Predictions of a model fitted to DFT for possibly hypothetical materials.

| compound | space group | functional | predicted band gap [eV] |
|---|---|---|---|
| tetragonal In2Cu4Mo2Au2S9 | P4/mmm, tetragonal | ML-DFT-r2SCAN | 0.00 |